At the ML-DFT-r2SCAN level, copper gallium sulfide (space group No. 33) shows an average LTC at 300 K excluding isotope scattering, from r2SCAN Boltzmann transport calculations of 11 W/mK.